Predictions of a model fitted to DFT for materials that may not exist (not calculations).

We ran ML-r2SCAN on the (001) surface of Np3Ir2Ni4 [P-1] and found that its r2SCAN-calculated carbon adsorption energy ΔE_C is 1.9 eV.

We ran ML-RPBE on orthorhombic NaIrSn (101) [#62] and found that its E_ads(O) from RPBE is 0.3 eV.